ML estimates for possibly hypothetical materials (not first-principles results):

At the ML-r2SCAN level, trigonal MgGeF6 [#149] shows a predicted band gap Eg of 7.00 eV.
According to ML-r2SCAN, a dilute solid solution of chromium in hexagonal Ru [#194] has a solution energy relative to the elemental solute of 0.19 eV.
At the ML-r²SCAN+rVV10 level, Ru-terminated RuSi (111) covered by Co (0001) (remark: this method failed a lab check) shows a work of separation W_sep of 3.71 J/m2.
At the ML-r²SCAN+rVV10 with HSE06 band edges level, Pnma TiSi(001) on P21/c As2Se3(010) (remark: this method failed a lab check) shows a φBn of 1.07 eV.
At the ML-HSE06 level, monoclinic La2PrCuSb2S8 [#8] (remark: 4f levels left out) shows a predicted band gap Eg of 1.77 eV.
According to ML-r²SCAN with HSE06's shift, amorphous Sb22Ge13Te37S28 (remark: a learned potential made the glass; this method failed a lab check) has a predicted Tauc band gap of 0.95 eV.
According to ML-RPBE, the (001) facet of tetragonal Rh4V2W5 [#107] has a RPBE adsorption energy of N of -1.06 eV.
At the ML-r2SCAN level, Tm2LuBH2Se2O13 [P-1] shows a CBM effective mass of 0.65 m0.